double perovskite La2ZnPtO6, Li_Zn / ML-hybrid DFT (HSE06) (remark: further charges may be stable) / transition level above valence band (+1/0): 0.29 eV
(Ta,Be)Ox-inserted amorphous SiO2/HfO2 (inserted cations: 75% Ta, 25% Be) / ML-DFT (r2SCAN) (remark: a learned potential made the glass; this method failed a lab check; the HfO2 is largely crystalline) / threshold shift: -0.067 V
Rh3Se8/AlP(001) Schottky junction / ML-r2SCAN with HSE06 band edges (remark: this method failed a lab check) / electron barrier: 0.77 eV
MgAl2SiN4 (Pmn2_1), v_N×, N-rich / ML-DFT (r2SCAN) / formation energy: 6.01 eV
Mg2NbN3 (C2/c) / ML-DFT (r2SCAN) / mean lattice thermal conductivity with one isotope of each element at 300 K by the Boltzmann equation in r2SCAN: 21.2 W/(m K)
K5AgO2S (P4/mmm) / ML-hybrid DFT (HSE06) / estimated band gap: 2.73 eV
Y3In deposited on a-ZrO2, interfacial oxygen 2 nm⁻² / ML-DFT (r2SCAN) (remark: a learned potential made the glass; this method failed a lab check) / effective work function: 3.50 eV
a-Ga0.68In0.26Al0.06Ox / ML-r2SCAN+rVV10 (remark: a learned potential made the glass) / density: 5.61 g/cm³